Rough figures, taken from calculations and perturbed at random.

The approximate r²SCAN result for the 3D migration energy Em (upper bound) of Sc migration by the vacancy mechanism in AlN (P63mc, wurtzite, on Al's site, paired with a vacancy of Al, charge -3) is 2.84 eV.
Note that the approximate r²SCAN upper limit of the migration energy within the (0 1 0) plane for interstitial chromium diffusion in orthorhombic hafnia (HfO2) (No. 29, polar orthorhombic, charge state 0, unpaired electrons: 2) (remark: If the spin changes on the way, to 4 unpaired electrons, the barrier in r2SCAN could be as low as 1.75 eV; If the spin changes on the way, to 4 unpaired electrons, the barrier in HSE06 could be as low as 1.60 eV) is about 2.7 eV.
What does approximate r²SCAN give for the 3D migration energy Em (upper bound) of Zr migration by the interstitial mechanism in HfO2 (P21/c, monoclinic, charge +2)? 2.80 eV.
The short answer is that the approximate r²SCAN 3D migration energy Em (upper bound) for interstitial manganese diffusion in hexagonal silicon carbide (SiC) (No. 186, 4H, charge state +1) (remark: The lowest form's or the saddle's largest moves, in the smaller cell and then in HSE06, add up to over 0.8 Å, so HSE06's value is less sure; At the highest saddle the closed shell isn't the lowest electronic state; If the spin changes on the way, to 2 unpaired electrons, the barrier in r2SCAN in the smaller cell could be as low as 3.01 eV; If the spin changes on the way, to 4 unpaired electrons, the barrier in r2SCAN could be as low as 2.41 eV; If the spin changes on the way, to 4 unpaired electrons, the barrier in HSE06 could be as low as 2.28 eV) is 4.09 eV.
Note on interstitial argon diffusion in tetragonal stannous oxide (SnO) (No. 129, tetragonal, charge state 0) (remark: The lowest form's or the saddle's largest moves, in the smaller cell and then in HSE06, add up to over 0.8 Å, so HSE06's value is less sure): 3D migration energy Em (upper bound) with approximate r²SCAN is 1.53 eV.
According to approximate r²SCAN, the 3D migration energy Em (upper bound) for interstitial zinc diffusion in hexagonal beryllia (BeO) (No. 186, wurtzite, charge state +2) equals 1.62 eV.
For interstitial platinum diffusion in tetragonal hafnium orthosilicate (HfSiO4) (No. 141, zircon-type, charge state +2), the 3D migration energy Em (upper bound) at the approximate r²SCAN level of theory is about 2.7 eV.
The approximate r²SCAN value of the 3D migration energy Em (upper bound) for Ca migration by the interstitial mechanism in HfO2 (Pca21, polar orthorhombic, charge +2) (remark: r2SCAN's barrier changed by +0.47 eV from the smaller supercell to the larger, so it may not be converged in the cell's size) is about 2.3 eV.
Entry for interstitial vanadium diffusion in zinc(II) oxide (ZnO) (charge state +2, unpaired electrons: 3) (remark: In r2SCAN a form with the displaced host atom further from the guest, or the host further rearranged, lies up to 0.2 eV below the lowest compact form; At the lowest form or the saddle a carrier is only weakly bound, and spreads over much of the supercell): approximate r²SCAN 3D migration energy Em (upper bound) = about 1.0 eV.
For S migration by the interstitial mechanism in SiO2 (P3221, α-quartz, charge 0), approximate r²SCAN gives the 3D migration energy Em (upper bound) as 1.40 eV.
As for interstitial nickel diffusion in monoclinic aluminum oxide (Al2O3) (No. 12, θ-phase, charge state +2, unpaired electrons: 2), the upper limit of the migration energy within the (2 0 -1) plane with approximate r²SCAN comes out at 1.0 eV.
System: interstitial hafnium diffusion in aluminum nitride (AlN) (charge state +2); functional: approximate r²SCAN; 3D migration energy Em (upper bound): 2.6 eV.
We consider interstitial argon diffusion in tetragonal As2 Ga1 In1 (No. 115, ordered zinc-blende, charge state 0) (remark: In r2SCAN, at the highest saddle, a mostly filled level lies 0.19 eV above the host's conduction edge, so with that method's gap the defect may not hold this charge there), for which the approximate r²SCAN 3D migration energy Em (upper bound) is about 0.4 eV.
System: migration of the F_O–Va_O pair in orthorhombic hafnia (HfO2) (No. 29, polar orthorhombic, charge state +1) (remark: At the highest saddle the closed shell isn't the lowest electronic state; If the spin changes on the way, to 2 unpaired electrons, the barrier in r2SCAN could be as low as 2.42 eV; If the spin changes on the way, to 2 unpaired electrons, the barrier in HSE06 could be as low as 2.57 eV; In r2SCAN, in the smaller cell, this record's own spin lies at only 1.73 eV at the highest saddle of the path with 2 unpaired electrons); functional: approximate r²SCAN; upper limit of the migration energy within the (0 1 0) plane: 2.28 eV.
